# Output of a DFT surrogate for real and hypothetical materials

Calculations on LaY2In3 in P4/mmm with ML-r2SCAN yield an estimated band gap of 0.00 eV.
With ML-r2SCAN+rVV10, we obtain for CoZn3Se4 in P-4m2 a bulk modulus of 68 GPa.
With ML-r2SCAN, we obtain for Pd2Zr3N in Cmmm (remark: without LO-TO splitting) a highest zone-center phonon frequency of 535 cm⁻¹.
With ML-HSE06, we obtain for a missing F atom (v_F) in TaCrO4F3 in Cc (remark: further charges may be stable) a transition level above valence band (+1/0) of 2.55 eV.
Calculations on the AlAsTe (001) surface in Pnma with ML-r2SCAN+rVV10 yield an ionization potential of 5.08 eV.
With ML-r2SCAN, we obtain for AgCa3Li4F12 in P21/c a bulk modulus of 65 GPa.
With ML-r2SCAN+rVV10, we obtain for a CuZn(110) coating on SrO-terminated SrTiO3(001) (remark: this method failed a lab check) a work of separation of 0.81 J/m².
Calculations on Sn5Rb in P6/mmm with ML-r2SCAN yield an estimated band gap of 0.00 eV.
With ML-r2SCAN+rVV10, we obtain for a-Al0.42Hf0.36Pb0.18Si0.04O1.61 (remark: a learned potential made the glass) a formation energy of -3.15 eV/atom.
With ML-r2SCAN+rVV10 with HSE06 band edges, we obtain for Cmcm NbB(111) on Pa-3 MgSe2(100) (remark: this method failed a lab check) an electron barrier of 1.60 eV.
With ML-r2SCAN0, we obtain for Sm2LiSbO6 in P21/c an electronic permittivity of 3.53.
Calculations on SnInAsO6 in P-31c with ML-r2SCAN yield a static dielectric constant of 11.9.